Surrogate-model predictions

K (110) bonded to Mo-terminated A15-type Mo3Si (001) was studied in ML-estimated r2SCAN+rVV10 (remark: this method has passed no lab check, and failed one on pairs that react), where its interfacial work of separation equals 1.02 J m⁻².
Within ML-estimated r2SCAN+rVV10, ThN (100) deposited on Nb2Se9 (001) (remark: this method failed a lab check: work of separation) is found to have an interfacial work of separation of 2.04 J m⁻².